| Formula | Method | Contact potential [eV] |
|---|---|---|
| Pm-3m TbZn (110) on P4/mmm CuAu (101) | ML-r2SCAN+rVV10 | -1.4 |
| P63/mmc Ru (10-10) on P63/mmc Ta3AlC2 (0001) | ML-r2SCAN+rVV10 | -0.1 |
| I4/mmm NbPd3 (112) on Pbcn V2C (110) | ML-r2SCAN+rVV10 | 1.1 |
| Fm-3m Cu (111) on R-3m Ti5Al2C3 (0001) | ML-r2SCAN+rVV10 | 0.1 |
| P63/mmc Mg (0001) on Fm-3m TiC (100) | ML-r2SCAN+rVV10 | -0.8 |
| Pm-3m ScRh3 (100) on Im-3m Fe (100) | ML-r2SCAN+rVV10 | 1.1 |
| P63/mmc Ti (0001) on P4/nmm Ta2Se (001) | ML-r2SCAN+rVV10 | 1.0 |
| P63/mmc Mg (10-11) on Fd-3m ZrMo2 (111) | ML-r2SCAN+rVV10 | -0.8 |